Properties predicted by machine learning.

formula & symmetry & case & theory & remark & result \\
\hline
Nd₅ZnSn₂Sb₄ & I4̄2d & - & ML-r2SCAN+rVV10 & - & bare plasma frequency ω_pl 2.44 eV \\
Ga7AlAs8 & F-43m & - & ML-r2SCAN+rVV10 & - & bulk modulus B_0 75 GPa \\
rhodium ditelluride/single-layer zirconium triselenide contact & - & - & ML-r2SCAN+rVV10 & - & work of adhesion W_adh for rigid separation 0.34 J/m² \\
Sr₃Ga₂As₄ & Pnnm & - & ML-r2SCAN and r2SCAN+rVV10 & - & static dielectric constant 16.8 \\
RuO(SO₄) & C2/c & (100)-oriented surface & ML-r2SCAN meta-GGA & - & surface energy σ 0.58 J/m² \\
BaCaB₄C₄ & P2/c & - & ML-r2SCAN meta-GGA & - & predicted band-gap energy 0.20 eV \\
Ni₃W₂O₈(PtO₃) & C2/m & - & ML-HSE06 hybrid DFT & - & electronic dielectric constant 4.45 \\
AgCdAlTe₃(001) surface & C222₁ & - & ML-r2SCAN+rVV10 & - & surface energy σ 0.43 J/m² \\
film of a-Ta₀.₈Ba₀.₂O₂.₂ on In₂AsP & - & - & ML-r2SCAN with hybrid band edges & a learned potential made the glass; this method failed a lab check & ΔE_c (Ta₀.₈Ba₀.₂O₂.₂ relative to In₂AsP) 2.46 eV \\
MgIn₂S₄ (magnesium indium sulfide) & Fd3̄m & Tm-for-Mg substitution & ML-HSE06 hybrid DFT & further charges may be stable; 4f levels left out & (0/+1) level relative to the valence band maximum 2.75 eV \\
Al16CuSi3Ir4 & P4mm & - & ML-r2SCAN meta-GGA & - & r2SCAN plasma frequency 3.61 eV \\
Ba₅InGa₅(213̄0) surface & P6̄m2 & - & ML-r2SCAN meta-GGA & - & work function 2.37 eV \\
C₁₃H₁₄N₄ & P1̄ & - & ML-r2SCAN+rVV10 & - & effective mass of a hole (m*_h) 8.1 mₑ \\
Hg0.6875Zn0.25Cd0.0625Te/GaSb on ZnTe(001) & - & - & ML-HSE06 + spin-orbit coupling & this method failed a lab check & conduction band step from Hg₀.₆₈₇₅Zn₀.₂₅Cd₀.₀₆₂₅Te to GaSb 0.55 eV \\
glassy Si₀.₅₆La₀.₂₇Ca₀.₁₇O₁.₆₉₅ & - & - & ML-r2SCAN+rVV10 & a learned potential made the glass & ρ 3.80 g/cm³ \\
VCo₂Pt & P4/mmm & - & ML-r2SCAN meta-GGA & - & bare plasma frequency ω_pl 3.83 eV \\
glassy Al₀.₇₁Mg₀.₁₈La₀.₁₁O₁.₄₁ & - & - & an ML model of a learned potential & - & ρ 3.43 g/cm³ \\
nickel germanide (101) (Pnma)/zinc sulfide (100) (F4̄3m) stack, lattice match 2 & - & - & ML-r2SCAN+rVV10 with HSE06 band edges & this method failed a lab check & φ_Bn 1.74 eV \\
NaMgWN₃ & C2/m & missing N atom & ML-HSE06 hybrid DFT & further charges may be stable & (0/+1) level relative to the valence band maximum 2.45 eV \\
Cu₃MgF₈ & P1 & - & ML-r2SCAN meta-GGA & - & bulk modulus B_0 53 GPa \\
Ti₂GaTl & P4/mmm & - & ML-r2SCAN meta-GGA & - & modulus of elasticity in shear 61 GPa \\
Rh₃In(101̄1) surface & P6₃/mmc & - & ML-r2SCAN meta-GGA & - & work function 4.53 eV \\
β-Al₁.₂₅In₀.₅Ga₀.₂₅O₃/β-Al₀.₇₅In₀.₅Ga₀.₇₅O₃, strained to β-Al₀.₅Ga₁.₅O₃ (010) & - & - & an ML model of a dielectric-dependent hybrid + spin-orbit coupling & this method failed a lab check & conduction band step from β-Al₁.₂₅In₀.₅Ga₀.₂₅O₃ to β-Al₀.₇₅In₀.₅Ga₀.₇₅O₃ -0.46 eV \\
MgAgAl₄(201̄) surface & C2/m & - & an ML model of the study of adsorption in HSE06 (starting from r2SCAN's structures) & - & hybrid-DFT (HSE06) adsorption energy for *H -0.06 eV \\